Estimates from a network trained on simulations for real and hypothetical materials (not calculations)

| Compound | Symmetry | Theory | Result |
|---|---|---|---|
| LaZr2Ni2 | I4/mmm | ML-DFT (r2SCAN) | −ε′/ε″ (633 nm) 0.08 |
| PtAlTaO6 | P42nm | ML-DFT (r2SCAN) | estimated lowest direct energy gap with spin–orbit effects 1.61 eV |